monoclinic Cr3Li3S8Ti (Cm, #8) was studied in ML-r²SCAN shifted to the HSE06 gap, where its long-wavelength refractive index equals 2.92.
Within ML-r²SCAN, Sc2HoPd4Zn (R-3m) is found to have a bulk modulus −V(∂P/∂V) of 117 GPa.
monoclinic Ga4GeTe4 (C2/m, #12) was studied in ML-r²SCAN+rVV10, where its universal elastic anisotropy (A_U) equals 1.03.
orthorhombic Au4Cu3Pt5Zr9 (Fmmm, #69) was studied in ML-r²SCAN, where its absorptive part ε_2 of the complex permittivity for 633 nm light equals 19.1.